Estimates from a network trained on simulations for real and hypothetical materials (not first-principles results):

[ML-r2SCAN+rVV10] Mg(0001) on MoSi2(110) (molybdenum disilicide structure) (remark: this method failed a lab check): work of separation = 2.0 J/m²
[ML-r2SCAN+rVV10] K (110) deposited on ZrO2-terminated BaZrO₃ (001) (remark: this method failed a lab check): work of separation = 0.6 J/m²
[ML-r2SCAN+rVV10] La (001) deposited on quartz-type SiO₂ (0001) (remark: this method failed a lab check): work of separation = 0.4 J/m²
[ML-r2SCAN+rVV10] Be(0001) on LiF(001) (rock salt structure) (remark: this method failed a lab check): work of separation = 0.2 J/m²
[ML-r2SCAN+rVV10] Ir (111) deposited on Y-terminated YB₂ (112̄1) (remark: this method failed a lab check): work of separation = 3.6 J/m²
[ML-r2SCAN+rVV10] Sb (0001) deposited on MoN (101̄0) (remark: this method failed a lab check): work of separation = 0.6 J/m²
[ML-r2SCAN+rVV10] Cu (111) deposited on β-silicon nitride-type Si₃N₄ (101̄0) (remark: this method failed a lab check): work of separation = 1.9 J/m²
[ML-r2SCAN+rVV10] Ta (110) deposited on Pt₂Si (101) (remark: this method failed a lab check): work of separation = 4.1 J/m²
[ML-r2SCAN+rVV10] Sn (100) deposited on LaAlO₃ (101̄0) (remark: this method failed a lab check): work of separation = 0.7 J/m²
[ML-r2SCAN+rVV10] Rh (001) deposited on RuSi (110) (remark: this method failed a lab check): work of separation = 4.9 J/m²
[ML-r2SCAN+rVV10] Tl (0001) deposited on baddeleyite-type HfO₂ (001) (remark: this method failed a lab check): work of separation = 0.5 J/m²
[ML-r2SCAN+rVV10] Ru (0001) deposited on BaSO₄ (001) (remark: this method failed a lab check): work of separation = 0.6 J/m²